Machine-learning estimates, not calculations

According to estimated r²SCAN+rVV10, Fm-3m Li2Se(110) on Fd-3m Y2Ti2O7(110) has an ideal work of separation (W_sep) of 0.63 J/m^2.

According to estimated r²SCAN+rVV10, Pnma YF3(010) on Pbcn Rh2S3(010) has an ideal work of separation (W_sep) of 0.37 J/m^2.

At the estimated r²SCAN+rVV10 level, C2/m NbSb2(001) on F-43m SiC(111)A (remark: this method failed a lab check: work of separation) shows an ideal work of separation (W_sep) of 3.51 J/m^2.

At the estimated r²SCAN+rVV10 level, Ti₃Al (0001)/La₄Ti₃O₁₂ (0001) (remark: this method failed a lab check: work of separation) shows an ideal work of separation (W_sep) of 2.19 J/m^2.